# Surrogate-model predictions for possibly hypothetical materials

When monoclinic In<sub>2</sub>SiF<sub>8</sub> (space group C2/m) is calculated with ML-r²SCAN+rVV10, the estimated V(dE_g/dV) is -0.59 eV.
When monoclinic HgBa<sub>2</sub>BF<sub>9</sub> (space group C2) is calculated with ML-r²SCAN+rVV10, the estimated V(dE_g/dV) is 0.14 eV.
When cubic Sc<sub>2</sub>CoS<sub>4</sub> (space group Fd-3m) is calculated with ML-r²SCAN, the estimated V(dE_g/dV) is 2.98 eV.
When ScSbS3 (space group Pnma) is calculated with ML-r²SCAN, the estimated V(dE_g/dV) is 1.75 eV.